* Mg(XeF2)2(LiF6)2 (Pbam): ML-r²SCAN+rVV10 effective mass of holes 8.6 m₀
* NaLu(SO$_{4}$)$_{2}$ (No. 82): ML-DFT-r2SCAN effective mass of holes 5.5 m₀
* Lu$_{8}$InAl$_{7}$O$_{24}$ (No. 221): ML-DFT-r2SCAN effective mass of holes 1.69 m₀
* UWO$_{6}$ (No. 14): ML-DFT-r2SCAN effective mass of holes 3.8 m₀
* ZnCr2ZrSe6 (Pmc21): ML-r²SCAN+rVV10 effective mass of holes 1.00 m₀
* LuZnBe(PO4)F4 (I-4m2): ML-DFT-r2SCAN effective mass of holes 3.5 m₀
* K$_{4}$W$_{4}$S$_{7}$O$_{7}$ (No. 74): ML-DFT-r2SCAN effective mass of holes 2.38 m₀
* Hg$_{3}$SnS$_{2}$Cl$_{6}$ (No. 1): ML-r²SCAN+rVV10 effective mass of holes 2.93 m₀
* NiGa$_{3}$Cr$_{2}$(VO$_{4}$)$_{6}$ (No. 1): ML-r²SCAN+U effective mass of holes 12.5 m₀
* Sr4CaZnCo2O8 (P21/m): ML-r²SCAN+U effective mass of holes 5.7 m₀
* Gd$_{2}$Mg$_{3}$Ni$_{5}$O$_{11}$ (No. 4): ML-r²SCAN+U effective mass of holes 3.6 m₀
* Rb2SrHgF6 (Fm-3m): ML-DFT-r2SCAN effective mass of holes 2.18 m₀
* RbTlGeO$_{3}$ (No. 2): ML-DFT-r2SCAN effective mass of holes 2.67 m₀
* RbAuUTe$_{3}$ (No. 63): ML-r²SCAN+rVV10 effective mass of holes 2.06 m₀
* YAlS$_{3}$ (No. 40): ML-r²SCAN+rVV10 effective mass of holes 1.32 m₀
* Cs3O(LaO2) (Pmm2): ML-DFT-r2SCAN effective mass of holes 2.70 m₀
* Ac$_{4}$Ti$_{3}$O$_{12}$ (No. 148): ML-DFT-r2SCAN effective mass of holes 3.07 m₀
* SnAs$_{2}$O$_{7}$ (No. 176): an ML model of a calculation of effective masses (r²SCAN on HSE06's structure, without spin-orbit coupling) average effective mass of holes 7.0 m₀
* TlClO$_{3}$ (No. 160): ML-DFT-r2SCAN effective mass of holes 2.18 m₀
* LiZnPO$_{4}$ (No. 2): ML-DFT-r2SCAN effective mass of holes 5.8 m₀
* YScS$_{3}$ (No. 62): ML-r²SCAN+rVV10 effective mass of holes 0.68 m₀
* Rb$_{3}$Mg$_{3}$Cd$_{2}$GeI$_{15}$ (No. 55): ML-r²SCAN+rVV10 effective mass of holes 2.09 m₀
* Co2P5O16 (P21/c): ML-r²SCAN+U effective mass of holes 9.9 m₀
* Li6ReO6 (P21/c): ML-DFT-r2SCAN effective mass of holes 7.9 m₀